Machine-learning estimates for known or invented materials (not first-principles results).

[ML-DFT-HSE06] rhombohedral arsenic(III) telluride (R3̄m, no. 166), (011̄2) surface, from the bulk band edges: electron affinity = 4.28 eV